# Machine-learning estimates for known or invented materials (not calculations)

NiAl(110) coating on SiO2(001) (α-cristobalite type); ML-r²SCAN+rVV10 with HSE06 band edges; φ_Bn: 3.2 eV
CoAl(110) coating on orthorhombic perovskite-structured SrHfO3(001); ML-r²SCAN+rVV10 with HSE06 band edges; φ_Bn: 2.0 eV
V(110) on Ga2O3(0001) (corundum structure); ML-r²SCAN+rVV10 with HSE06 band edges; φ_Bn: 0.5 eV
Ru(0001) coating on trigonal boria-structured B2O3(01−11); ML-r²SCAN+rVV10 with HSE06 band edges; φ_Bn: 3.4 eV
Co(0001) on SiO2(0001) (quartz structure); ML-r²SCAN+rVV10 with HSE06 band edges; φ_Bn: 2.9 eV
Rh(001) coating on M′-fergusonite-structured YTaO4(−111); ML-r²SCAN+rVV10 with HSE06 band edges; φ_Bn: 2.3 eV
Sn(100) coating on B-type pentoxide-structured Ta2O5(110); ML-r²SCAN+rVV10 with HSE06 band edges; φ_Bn: 1.7 eV
Sb(0001) coating on matlockite-structured LaOCl(001); ML-r²SCAN+rVV10 with HSE06 band edges; φ_Bn: 2.0 eV
Co(0001) coating on wurtzite-structured AlN(11−20); ML-r²SCAN+rVV10 with HSE06 band edges; φ_Bn: 2.9 eV
Al3Sc(111) on Sr-ended SrHfO3(101) (orthorhombic perovskite structure); ML-r²SCAN+rVV10 with HSE06 band edges; φ_Bn: 1.7 eV
Ag(001) on BaF2(111) (fluorite structure); ML-r²SCAN+rVV10 with HSE06 band edges; φ_Bn: 3.4 eV
Os(0001) coating on pseudobrookite-structured Ta3N5(011); ML-r²SCAN+rVV10 with HSE06 band edges; φ_Bn: 0.4 eV
TiN(001) coating on Sr-terminated orthorhombic perovskite-structured SrHfO3(010); ML-r²SCAN+rVV10 with HSE06 band edges; φ_Bn: 1.1 eV
Ni(111) on SrMoO4(112) (scheelite structure); ML-r²SCAN+rVV10 with HSE06 band edges; φ_Bn: 1.1 eV
Mo(110) coating on scheelite-structured BaWO4(001); ML-r²SCAN+rVV10 with HSE06 band edges; φ_Bn: 1.7 eV
Ru(0001) coating on orthorhombic perovskite-structured NaTaO3(001); ML-r²SCAN+rVV10 with HSE06 band edges; φ_Bn: 0.5 eV
Ag(001) coating on SiC(11−20) (4H type); ML-r²SCAN+rVV10 with HSE06 band edges; φ_Bn: 1.5 eV
Y(0001) coating on GeO2(100) (rutile type); ML-r²SCAN+rVV10 with HSE06 band edges; φ_Bn: 0.1 eV
Y(0001) coating on ZrO2(100) (polar orthorhombic hafnia type); ML-r²SCAN+rVV10 with HSE06 band edges; φ_Bn: 1.0 eV
Zr(0001) on ZnWO4(010) (wolframite structure); ML-r²SCAN+rVV10 with HSE06 band edges; φ_Bn: 0.5 eV
Os(0001) coating on rock salt-structured LiF(001); ML-r²SCAN+rVV10 with HSE06 band edges; φ_Bn: 6.6 eV
Al3Sc(111) coating on lithium niobate-structured LiTaO3(10−10); ML-r²SCAN+rVV10 with HSE06 band edges; φ_Bn: 0.8 eV
CuAu(101) coating on fluorite-structured PbF2(110); ML-r²SCAN+rVV10 with HSE06 band edges; φ_Bn: 2.6 eV
CoAl(110) coating on ZrO2(210) (polar orthorhombic hafnia type); ML-r²SCAN+rVV10 with HSE06 band edges; φ_Bn: 1.9 eV